Surrogate-model predictions

Within surrogate DFT-HSE06, a complex of In at the Zn position and Cu in an interstitial position in wurtzite zinc oxide is found to have a binding energy (positive if they attract) (In_Zn(+1) + Cu_i(+1) + 2 e⁻ → In_Zn–Cu_i(0)) of -0.47 eV.
W on Al's site next to interstitial O in α-Al2O3 [R-3c] was studied in ML-DFT-HSE06 (remark: shallow levels aren't counted), where its transition level above valence band (-3/-4) equals 7.88 eV.
Within ML-estimated DFT-r2SCAN, Cu migration by the interstitial mechanism in Si2N2O [Cmc21] (orthorhombic, charge -1) is found to have a migration barrier of 0.41 eV.
Within estimated DFT-HSE06, a complex of Al at the Si position and Cu at the Si position in 4H-silicon carbide (remark: shallow levels aren't counted) is found to have a transition level above valence band (-2/-3) of 1.8 eV.
As on S's site next to B on W's site in 2H-WS2 [P63/mmc] was studied in surrogate DFT-HSE06, where its binding energy (positive if they attract) (As_S(0) + B_W(0) → As_S–B_W(0)) equals 1.07 eV.
A complex of B at the Si position and a native O interstitial in low quartz (silica) was studied in ML-predicted DFT-HSE06, where its binding energy (positive if they attract) (B_Si(-1) + O_i(-2) → B_Si–O_i(-3)) equals -1.65 eV.
Within estimated DFT-HSE06, a complex of Cd at the In position and Y at the Ga position in IGZO [P2/m, #10] (alloy with ordered site occupancy) is found to have a binding energy (positive if they attract) (Cd_In(-1) + Y_Ga(0) → Cd_In–Y_Ga(-1)) of 0.08 eV.
Within ML-DFT-r2SCAN, H migration by the interstitial mechanism in WSe2 [P63/mmc] (bulk 2H, charge -1) is found to have a migration barrier of 0.95 eV.
A complex of Sn at the Zr position and Sn at the Zr position in monoclinic zirconia [P2<sub>1</sub>/c, #14] was studied in ML-predicted DFT-HSE06, where its binding energy (positive if they attract) (Fermi level at mid-gap) equals 0.12 eV.
A complex of a substitutional Al dopant and Co in an interstitial position in carbon [Fd-3m, #227] was studied in surrogate DFT-HSE06, where its binding energy (positive if they attract) (between neutral defects) equals 4.65 eV.
Within ML-predicted DFT-HSE06, a complex of I at the Si position and a Si vacancy in zinc-blende SiGe (alloy with ordered site occupancy) is found to have a binding energy (positive if they attract) (Fermi level at the valence band's top) of 0.86 eV.
Within surrogate DFT-r2SCAN, N<sub>i</sub> migration in tetragonal tin monoxide (charge state +1) is found to have a migration barrier of 1.28 eV.